The following values are all machine-learning estimates of the named functional's results, rather than calculations or measurements. Some random noise has been added.

With surrogate r2SCAN+rVV10, the work of adhesion (energy per area to part the interface into relaxed surfaces, leaving the impurity where the energy is lower) for the Au(111)/TiN(110) (rock salt structure) junction incorporating 7.3e14 atoms/cm² of O (remark: this method has passed no lab check, and failed one on pairs that react) is about 0.3 J/m2.
Here the binding energy (energy released when two neutral defects form a neutral pair) for interstitial Au in the first coordination shell of Ca on the Si sublattice in SiGe, ordered as zinc blende (the real alloy is random) is given by surrogate HSE06 as 2.7 eV.
We consider F at a site normally held by Se immediately neighbouring the Te-on-Se substitution in bulk 2H-WSe2, for which the surrogate HSE06 pair dissociation energy (energy needed to split the neutral pair into isolated neutral defects) is about 0.6 eV.
For a system consisting of ζ-Fe2N-type W2C(101) covered first with a sheet density of 5.9e14 H atoms per cm² and then with Au(001) (remark: this method has passed no lab check, and failed one on pairs that react), the surrogate r2SCAN+rVV10 relaxed separation work (lower of the values for leaving the impurity on the film or on the substrate) is 2.3 J/m².
The entry for an overlayer of Pd(111) on delafossite-type PtCoO2(11-20) with F at an areal density of 12.1 nm^-2 at the buried interface (remark: not checked against measurements) records the surrogate r2SCAN interfacial work of separation (both surfaces relaxed, impurity retained by the one that binds it more strongly) as 2.2 J/m².
The surrogate HSE06 data give the neutral-state binding energy for substitutional La on the Si site immediately neighbouring Ti occupying one Si site in Si (Fd-3m) as about 2.6 eV.
If surrogate r2SCAN is used for the Be-on-Si substitution placed at the NbAu2-on-Si(111) interface (remark: an idealized interface), the resulting interface segregation energy (referenced to the dopant inside the semiconductor, negative if the best interface site attracts it) is -1.5 eV.
The short answer is that the surrogate HSE06 binding energy (cost of moving the two defects far apart, all species neutral) for the 1NN complex of an extra Mo atom between lattice sites with As at a site normally held by Ge in germanium is 0.6 eV.
Surrogate r2SCAN dopant segregation energy (best interface site relative to the semiconductor interior, negative if the interface is preferred) for the Sn_Si substitutional defect at the TiSi/SiGe(110) interface (remark: an idealized interface): -0.8 eV.
Q: What is the surrogate HSE06 binding energy (separated minus paired, all defects neutral) for the V_O defect adjacent to one Ru atom in place of a host In atom in In2O3 (Ia-3)? A: -0.33 eV.
At the surrogate r2SCAN level, the segregation energy for a single Zn interstitial at the junction of TiAl2 and Si(111) (remark: an idealized interface) is -1.29 eV.
Question: For the Mg_Si substitutional defect at the interface that Si(111) forms with TiGe2 (remark: an idealized interface), what is the segregation energy (best interface site versus semiconductor bulk, negative values favour pile-up) in surrogate r2SCAN? Answer: about -2.33 eV.
The short answer is that the surrogate r2SCAN segregation energy (final minus initial energy as the dopant leaves the semiconductor interior for the best interface site) for an interstitial Cl atom at the plane of contact between CaBi2 and Si(001) (remark: an idealized interface) is about -5.0 eV.
Q: What is the surrogate r2SCAN interface segregation energy (lowest-energy interface site minus semiconductor bulk site) for an interstitial Cr atom placed at the LaSn3-on-Si(110) interface (remark: an idealized interface)? A: about -1.64 eV.
